These calculated values have been blurred a little, so none is exact

{"formula": "HZO", "sg": "Pc", "case": "N dopant on an O site complexed with a Mg dopant on a Hf site, alloy with ordered site occupancy", "xc": "approximate DFT-HSE06", "E_bind (positive = bound) for Mg(Hf) (q = -2) + N(O) (q = +4) ⇌ (Mg(Hf)-N(O)) (q = +2) [eV]": 3.27}
{"formula": "monoclinic hafnia", "sg": "P2₁/c", "case": "Nb dopant on a Hf site complexed with a N dopant on an O site", "xc": "approximate DFT-HSE06", "E_bind (positive = bound) for neutral pair from neutral constituents [eV]": 2.97}
{"formula": "diamond cubic Si", "sg": "Fd-3m", "case": "Se on Si's site next to interstitial Ni", "xc": "approximate DFT-HSE06", "E_bind (positive = bound) for Se(Si) (q = +2) + Niᵢ (q = 0) ⇌ (Se(Si)-Niᵢ) (q = +2) [eV]": -0.14}
{"formula": "2H-aluminum nitride", "case": "S dopant on a N site complexed with a Li dopant on an Al site", "xc": "approximate DFT-HSE06", "E_bind (positive = bound) for Li(Al) (q = -1) + S(N) (q = +1) ⇌ (Li(Al)-S(N)) (q = 0) [eV]": 0.94}
{"formula": "4H-SiC", "sg": "P63mc", "case": "N on C's site next to a vacancy of Si", "xc": "approximate DFT-HSE06", "remark": "N_C–v_Si can rearrange into a lower defect; v_Si can rearrange into a lower defect", "E_bind (positive = bound) for Fermi energy at mid-gap [eV]": 1.76}
{"formula": "alpha-aluminum oxide", "sg": "R3̄c", "case": "Zr dopant on an Al site complexed with a Ti dopant on an Al site", "xc": "approximate DFT-HSE06", "E_bind (positive = bound) for Ti(Al) (q = 0) + Zr(Al) (q = +1) ⇌ (Ti(Al)-Zr(Al)) (q = +1) [eV]": 0.14}
{"formula": "α-quartz silica", "sg": "P3₂21", "case": "Ga dopant on a Si site complexed with a Ga dopant on a Si site", "xc": "approximate DFT-HSE06", "E_bind (positive = bound) for Ga(Si) (q = 0) + Ga(Si) (q = 0) ⇌ (Ga(Si)-Ga(Si)) (q = 0) [eV]": 0.92}